Surrogate-model predictions

Formula  System  Theory  Eb (Nb_{Hf}⁰ + Ti_{Hf}⁻ ⇌ (Nb_{Hf}-Ti_{Hf})⁻, energy cost of separating the pair) [eV]
baddeleyite-type HfO₂  Nb–Ti complex (Nb_{Hf}–Ti_{Hf})  ML-predicted HSE06  0.09